Task: estimate the ML-DFT-r2SCAN result for CaZrSi2 in Pmc21.
Answer: ΔEf -0.70 eV per atom